Q: What does ML-DFT (r2SCAN) give for Cd3SeS2 (Cc)?
A: The transverse contraction ratio is 0.376.

Task: estimate the ML-r2SCAN+rVV10 result for SiTeSe (P21/c).
Answer: transverse contraction ratio 0.267

Q: What does ML-DFT (r2SCAN) give for La6Al4In5Rh5 (Pnma)?
A: The transverse contraction ratio is 0.302.

Q: What does ML-DFT (r2SCAN) give for Sc4Al2Bi4TeO18 (P21/c)?
A: The transverse contraction ratio is 0.276.

Task: estimate the ML-DFT (r2SCAN) result for NdCa (Pm-3m).
Answer: transverse contraction ratio 0.265

Q: What does ML-r2SCAN+U give for BaSrVF6 (P-31c)?
A: The transverse contraction ratio is 0.364.

Q: What does ML-DFT (r2SCAN) give for Zr11Co4As10 (P321)?
A: The transverse contraction ratio is 0.269.

Q: What does ML-r2SCAN+rVV10 give for C13F13AgN2O2S (P-1)?
A: The transverse contraction ratio is 0.329.

Task: estimate the ML-DFT (r2SCAN) result for Al3V2Co40B12Pd9 (Pmm2).
Answer: transverse contraction ratio 0.302

Task: estimate the ML-DFT (r2SCAN) result for CaHfMn4Zn4 (Pmmm).
Answer: transverse contraction ratio 0.219

Q: What does ML-DFT (r2SCAN) give for La2Ru2Zn2C (C2/m)?
A: The transverse contraction ratio is 0.335.

Task: estimate the ML-DFT (r2SCAN) result for Lu4Ti3O12 (P1).
Answer: transverse contraction ratio 0.300